Estimates for ideal, clean interfaces

[ML-estimated r²SCAN+rVV10] NaH(100) on InPO4(001): work of separation W_sep = 1.71 J/m2
[ML-estimated r²SCAN+rVV10] InGaSb2(112) [zincblende (110)] on t-ZrO2(100): work of separation W_sep = 0.73 J/m2
[ML-estimated r²SCAN+rVV10] LuNbO4(010) on GeAsSe(001): work of separation W_sep = 0.37 J/m2
[ML-estimated r²SCAN+rVV10] NbB(111) on BaO(100) (remark: this method failed a lab check: work of separation): work of separation W_sep = 1.28 J/m2
[ML-estimated r²SCAN+rVV10] I41/a ZrGeO4(112) on Fm-3m Rb2PtCl6(111): work of separation W_sep = 0.39 J/m2
[ML-estimated r²SCAN+rVV10] Mo3Al2C(110) on Ta3Al2C(110): work of separation W_sep = 5.84 J/m2
[ML-estimated r²SCAN+rVV10] Fe3Al(100) on RbMnF3(100) (remark: this method failed a lab check: work of separation): work of separation W_sep = 1.8 J/m2
[ML-estimated r²SCAN+rVV10] Ti2GaN(0001) on ScAl3(111): work of separation W_sep = 4.41 J/m2